# Values estimated by a neural network for real and hypothetical materials

According to ML-r²SCAN+rVV10, hexagonal Nb3Te4(10-10) on tetragonal MoO2(100) (remark: this method failed a lab check) has a work per unit area to separate the interface into two free surfaces of 1.4 J m-2.
At the ML-r²SCAN+rVV10 level, cubic Au(111) on monoclinic ZnV2O6(10-1) (remark: this method failed a lab check) shows a work per unit area to separate the interface into two free surfaces of 0.5 J m-2.
According to ML-r²SCAN+rVV10, P-3m1 AgScSe2(10-12) on Imma SiB3(110) (remark: this method failed a lab check) has a work per unit area to separate the interface into two free surfaces of 1.6 J m-2.
According to ML-r²SCAN+rVV10, cubic PbTe(100) on orthorhombic Cu3PSe4(010) (remark: this method failed a lab check) has a work per unit area to separate the interface into two free surfaces of 0.4 J m-2.
According to ML-r²SCAN+rVV10, I4/mmm TiGa3(112) on Pnma LaLuO3(100) (remark: this method failed a lab check) has a work per unit area to separate the interface into two free surfaces of 1.4 J m-2.
According to ML-r²SCAN+rVV10, orthorhombic SrCaGe(001) on rhombohedral Ga7Te10(01-12) (remark: this method failed a lab check) has a work per unit area to separate the interface into two free surfaces of 1.3 J m-2.
According to ML-r²SCAN+rVV10, trigonal MgI2(01-11) on monoclinic HfO2(11-1) (remark: this method failed a lab check) has a work per unit area to separate the interface into two free surfaces of 0.6 J m-2.
According to ML-r²SCAN+rVV10, tetragonal Cu2ZnGeTe4(001) on Ni2MnAl(110) [Fm-3m], coincidence cell 3 (remark: this method failed a lab check) has a work per unit area to separate the interface into two free surfaces of 1.8 J m-2.
According to ML-r²SCAN+rVV10, cubic YZn(111) on tetragonal MnAl(201), coincidence cell 4 (remark: this method failed a lab check) has a work per unit area to separate the interface into two free surfaces of 2.8 J m-2.
According to ML-r²SCAN+rVV10, monoclinic Ag2SiS3(10-1) on hexagonal Re(0001) (remark: this method failed a lab check) has a work per unit area to separate the interface into two free surfaces of 2.0 J m-2.
At the ML-r²SCAN+rVV10 level, Cmcm MgTi2O5(001) on P4mm PbTiO3(100) (remark: this method failed a lab check) shows a work per unit area to separate the interface into two free surfaces of 1.6 J m-2.
At the ML-r²SCAN+rVV10 level, trigonal Sb2Te(0001) on orthorhombic ScAlN2(110) [wurtzite (10-10)] (remark: this method failed a lab check) shows a work per unit area to separate the interface into two free surfaces of 0.7 J m-2.